ML-DFT (r2SCAN) predicts that V_Al[0] in hexagonal Y3InAl3Ge2 (space group P-62m, hexagonal) (Al-rich) has a formation energy E_f of 0.4 eV. ML-r²SCAN with HSE06 band edges predicts that Eu on La's site in La2YInO6 (space group P21/c) (in the growth that favours it most) (remark: further charges may be stable) has a formation energy (E_F = E_g/2) of 0.1 eV. ML-DFT (r2SCAN) gives monoclinic Ba2Cu2ThS5 (space group C2/m, monoclinic) a ΔE_f of -1.8 eV per atom. ML-DFT (r2SCAN) gives cubic CaScNiPb (space group F-43m, cubic) an estimated E_gap of 0.0 eV. ML-DFT (r2SCAN) gives a dilute Ru impurity in bcc Mo a solution enthalpy referenced to the pure solute element of 0.6 eV. ML-r²SCAN+U gives monoclinic RbPuV2O8 (space group C2/m, monoclinic) a CBM effective mass of 5 mₑ. ML-DFT (r2SCAN) predicts that 90.7SiO2·6Al2O3·3.3Y2O3 glass (remark: a learned potential made the glass) has an estimated gap with tail states of 4.9 eV. ML-DFT (r2SCAN) predicts that Na3Ni2O6 (space group C2/m) has a shear modulus G of 57 GPa. ML-r²SCAN+rVV10 with HSE06 band edges gives Ru2Si (001) on a cubic ZnS (110) substrate (remark: this method failed a lab check) an n-type barrier height of 1.4 eV. ML-r²SCAN+rVV10 predicts that a (010) slab of monoclinic ordered NaIn0.5Al0.5Sn2 (space group Cc, monoclinic) has a surface energy σ of 0.7 J m⁻². ML-r²SCAN+U gives cubic Ge7FeO10Br3 (space group Fm-3m, cubic) a CBM effective mass of 12 mₑ. ML-r²SCAN with HSE06's shift predicts that amorphous Si89Al11 oxynitride with 20% N (remark: a learned potential made the glass; this method failed a lab check) has an estimated optical band gap E_g from the Tauc plot of 5.9 eV. ML-DFT (r2SCAN) predicts that tetragonal CsGaSe2 (space group I-4m2, tetragonal) has a ΔE_f of -1.1 eV per atom. ML-DFT (r2SCAN) gives monoclinic NaZnO2 (space group C2/m, monoclinic) a CBM effective mass of 0.7 mₑ. ML-HSE06 with spin–orbit coupling predicts that the Si/InGaP (50% In) heterojunction, strained to GaP0.875Sb0.125 (110) (remark: this method failed a lab check) has a barrier height for electrons going from Si to In0.5Ga0.5P of 0.4 eV. ML-DFT (r2SCAN) predicts that tetragonal Ba2PdAu3Ir4 (space group P-4m2, tetragonal) has a plasma frequency of 3.1 eV. ML-DFT (PBEsol) gives Sc2MgB3 (space group P-3m1) an electron-phonon resistivity at 300 K of 17 μΩ cm. ML-r²SCAN+U predicts that rhombohedral Cs4KTl3Ni8Cr12O48 (space group R3, rhombohedral) has an estimated E_gap of 2.6 eV. ML-DFT (r2SCAN) gives monoclinic CsBa6GdZr2Ti6O24 (space group Cm, monoclinic) a ΔE_f of -3.4 eV per atom. ML-r²SCAN+rVV10 predicts that La6SnP4 (space group Cmcm) has an estimated E_gap of 0.0 eV. ML-r²SCAN+rVV10 gives the AuAl2 (111)–single-layer GaS interface a work of adhesion W_adh for rigid separation of 0.3 J m⁻². ML-DFT (r2SCAN) gives the (010) surface of HfSi4Mo4O22 (space group Cc) an ionization energy of 8.0 eV. ML-r²SCAN+rVV10 predicts that tetragonal Cu5AlO3S (space group P4/mmm, tetragonal) has a ΔE_f of -1.0 eV per atom. ML-DFT (PBEsol) gives orthorhombic ScCo2GeC (space group Cmcm, orthorhombic) an electron-phonon resistivity at 300 K of 33 μΩ cm.